Estimates, from a fitted model

ML-estimated polycrystalline bulk modulus [GPa]
Zr2.86N3.24O0.76 is 220
CoO2Rb2 is 33.6
NaRu2Sb2 is 70
F5LiZr is 42.1
C2GeZr3 is 177
CISm is 37.6
YNi5Se8 is 87
Al5I3 is 23.1